Estimates, from a fitted model

compound | ML-estimated band-gap energy [eV]
CoTeS4: 1.33
TlSmSnS4: 1.90
GaSb0.97Bi0.03: 0.59
HgBr1.3F0.7: 3.09
BaGa1.6In0.4Se4: 2.81
Ce2SiSe0.98S0.02O4: 2.78
MnGa2PbS5: 2.37
Si3.98Zn0.02P4Fe: 1.24
Eu0.15Sr2.85Sb2: 0.98
DyIn0.6Al2.4Se6: 2.27
Pnma PbZrO0.3Se2.7: 0.92
P6_3 Gd2.4Ho0.6Mg0.5SiS7: 2.70
SbSn2Se0.29I3S1.71: 1.57
Ag0.65Bi0.45I1.9Br0.1: 1.63
TeO0.05S0.95: 1.40
Zn0.6Cd0.4PS3: 3.07